Q: What does ML-r2SCAN+rVV10 give for AgScSe₂(10-10) covered by MoGe₂(001) (remark: this method failed a lab check)?
A: The work of separation is 1.61 J/m².

Q: What does ML-r2SCAN+rVV10 give for cubic La₂O₃(110) covered by ZnSiO₃(100) (remark: this method failed a lab check)?
A: The work of separation is 2.04 J/m².

Q: What does ML-r2SCAN+rVV10 give for Fm-3m HoTe(100) on P-4m2 CdZnTe2(100) [zincblende (110)] (remark: this method failed a lab check)?
A: The work of separation is 0.60 J/m².

Q: What does ML-r2SCAN+rVV10 give for NiSb(10-10) covered by YP(100) (remark: this method failed a lab check)?
A: The work of separation is 0.77 J/m².

Q: What does ML-r2SCAN+rVV10 give for Fm-3m Fe3Al(111) on R-3m RbSmO2(10-14) (remark: this method failed a lab check)?
A: The work of separation is 1.49 J/m².

Q: What does ML-r2SCAN+rVV10 give for CsCl(110) covered by LiTa₃O₈(010) (remark: this method failed a lab check)?
A: The work of separation is 0.57 J/m².

Q: What does ML-r2SCAN+rVV10 give for Cu(100) covered by TiO₂(110) [P4₂/mnm], fit 2 (remark: this method failed a lab check)?
A: The work of separation is 1.11 J/m².

Task: estimate the ML-r2SCAN+rVV10 result for Fm-3m BaS(100) on I41/amd TaBO4(100) (remark: this method failed a lab check).
Answer: work of separation 0.58 J/m²

Q: What does ML-r2SCAN+rVV10 give for Bi₂Se₃(0001) covered by cubic ZnS(110) (remark: this method failed a lab check)?
A: The work of separation is 0.24 J/m².

Task: estimate the ML-r2SCAN+rVV10 result for c-BN(100) covered by Nb₃Pt(100) (remark: this method failed a lab check).
Answer: work of separation 4.37 J/m²

Q: What does ML-r2SCAN+rVV10 give for NaCl(100) covered by CaGeN₂(001), fit 2 (remark: this method failed a lab check)?
A: The work of separation is 0.54 J/m².

Task: estimate the ML-r2SCAN+rVV10 result for ScNiBi(110) covered by cubic C(110) (remark: this method failed a lab check).
Answer: work of separation 3.38 J/m²